compound; functional; remark; Vt shift [V]
SiO2/HfO2 (amorphous, oxide dipole layer with Tb/Gd = 75/25); ML-r2SCAN; "a learned potential made the glass; this method failed a lab check; the HfO2 is largely crystalline"; -0.423
amorphous SiO2/HfO2 with an oxide layer of 75% Nb and 25% Y; ML-r2SCAN; "a learned potential made the glass; this method failed a lab check; the HfO2 is largely crystalline"; -0.183
amorphous SiO2/HfO2 with an oxide layer of 75% Nd and 25% Zr; ML-r2SCAN; "a learned potential made the glass; this method failed a lab check; the HfO2 is largely crystalline"; -0.464
amorphous SiO2/HfO2 with an oxide layer of 75% Mg and 25% Bi; ML-r2SCAN; "a learned potential made the glass; this method failed a lab check; the HfO2 is largely crystalline"; -0.520
a-SiO2/a-HfO2 interface with Sn–Mg oxide interlayer (cation ratio 50:50, total cation dose 10.9×10¹⁴ cm⁻²); ML-r2SCAN; "a learned potential made the glass; this method failed a lab check; the HfO2 is largely crystalline"; -0.170
SiO2/HfO2 (amorphous, oxide dipole layer with Tb/Pb = 75/25); ML-r2SCAN; "a learned potential made the glass; this method failed a lab check; the HfO2 is largely crystalline"; -0.566
amorphous SiO2/HfO2 with an oxide layer of 75% Zr and 25% Te; ML-r2SCAN; "a learned potential made the glass; this method failed a lab check; the HfO2 is largely crystalline"; -0.308
SiO2/HfO2 (amorphous, oxide dipole layer with Lu/La = 75/25); ML-r2SCAN; "a learned potential made the glass; this method failed a lab check; the HfO2 is largely crystalline"; -0.348
a-SiO2/a-HfO2 interface with Ge–Rb oxide interlayer (cation ratio 50:50, total cation dose 3.6×10¹⁴ cm⁻²); ML-r2SCAN; "a learned potential made the glass; this method failed a lab check; the HfO2 is largely crystalline"; -1.088
SiO2/HfO2 (amorphous, oxide dipole layer with Mg/Al = 75/25); ML-r2SCAN; "a learned potential made the glass; this method failed a lab check; the HfO2 is largely crystalline"; -0.254
SiO2/HfO2 (amorphous, oxide dipole layer with Ce/Ti = 75/25); ML-r2SCAN; "a learned potential made the glass; this method failed a lab check; the HfO2 is largely crystalline"; -0.449
SiO2/HfO2 (amorphous, oxide dipole layer with W/C = 75/25); ML-r2SCAN; "a learned potential made the glass; this method failed a lab check; the HfO2 is largely crystalline"; -0.266
amorphous SiO2/HfO2 with an oxide layer of 50% Lu and 50% Sc, at 3.6×10¹⁴ cations/cm²; ML-r2SCAN; "a learned potential made the glass; this method failed a lab check; the HfO2 is largely crystalline"; -0.188
SiO2/HfO2 (amorphous, oxide dipole layer with Y/Sc = 75/25); ML-r2SCAN; "a learned potential made the glass; this method failed a lab check; the HfO2 is largely crystalline"; -0.332
SiO2/HfO2 (amorphous, oxide dipole layer with Ti/Li = 75/25); ML-r2SCAN; "a learned potential made the glass; this method failed a lab check; the HfO2 is largely crystalline"; -0.415
amorphous SiO2/HfO2 with an oxide layer of 50% Eu and 50% Gd; ML-r2SCAN; "a learned potential made the glass; this method failed a lab check; the HfO2 is largely crystalline"; -0.451